A machine-learned model estimated all of the following values to approximate the stated functional; they are not calculations or measurements. Some random noise has been added.

In the surrogate HSE06 description of Bi substituting for S with Cu at an interstitial site as its nearest neighbour in zinc-blende ZnS, the neutral binding energy (referenced to the two isolated neutral defects, positive if pairing is favoured) is 2.9 eV.
Applied to CeO2 (Fm-3m) with Cu occupying one Ce site sitting right next to As on the O sublattice, surrogate HSE06 gives the association energy (energy released on pairing, with all species neutral) as about 3.8 eV.
For an interface holding 9.9 O atoms per square nanometre between Bi(0001) and Sc-ended ScB2(0001) (aluminium diboride structure) (remark: this method has passed no lab check, and failed one on pairs that react), the surrogate r2SCAN+rVV10 relaxed work of separation (impurity left on the energetically preferred surface) is 0.4 J/m².
The work of adhesion (energy per area to part the interface into relaxed surfaces, leaving the impurity where the energy is lower) obtained with surrogate r2SCAN for the Sb(0001)-on-Zr-ended ZrB2(0001) (aluminium diboride structure) interface carrying 3/4 ML of B (remark: not checked against measurements) is 1.82 J/m2.
Note that the surrogate HSE06 neutral-state binding energy for the nearest-neighbour pair of Cu occupying one C site and the Cr interstitial in diamond is 5.28 eV.
Evaluating the relaxed work of separation (impurity left on the energetically preferred surface) for the Mo(110)/BaO-ended BaTiO3(001) (cubic perovskite structure) interface with Zr at 6.3 atoms per nm² (remark: this method failed a lab check: a work of adhesion's change between two substrates) with surrogate r2SCAN+rVV10 gives 1.5 J/m².
For a single vanadium interstitial directly beside Co on the Si sublattice in SiGe (F-43m), surrogate HSE06 gives the association energy (energy released on pairing, with all species neutral) as 2.63 eV.
System: monolayer MoS2 with one Be atom in place of a host Mo atom sitting right next to a single O adatom; functional: surrogate HSE06; neutral complex binding energy: 0.9 eV.
Our surrogate r2SCAN estimate of the interface segregation energy for the Sn_Si substitutional defect at the plane of contact between WNi4 and Si(110) (remark: an idealized interface) is -0.7 eV.
The surrogate r2SCAN result for the bulk-to-interface segregation energy of an interface between ZrSi2 (C49) and SiGe(001) containing the Co interstitial (remark: an idealized interface) is -2.8 eV.
With exchange and correlation described by surrogate r2SCAN, the best-site segregation energy for the Cl_i defect at the interface of Si(001) with an overlayer of YIr (remark: an idealized interface) is -3.3 eV.
We report the surrogate HSE06 binding energy (neutral pair relative to its separate neutral parts, positive if bound) for a single Al atom replacing Ge in the first coordination shell of the Co_Ge substitutional defect in SiGe, ordered as zinc blende (the real alloy is random) as 0.3 eV.
Density functional theory with surrogate HSE06 puts the pair stabilization energy (energy saved by combining two neutral defects into a neutral complex) for a complex of the Sn-on-Si substitution and Sb occupying one Ge site at nearest-neighbour separation in SiGe, ordered as zinc blende (the real alloy is random) at 0.6 eV.
